Rough figures, taken from calculations and perturbed at random

1. 4H-SiC (P63mc), P substituting for C directly beside P occupying one Si site: approximate HSE06 pair binding energy (P_C(+1) + P_Si(+1) → P_C–P_Si(+2)) -0.28 eV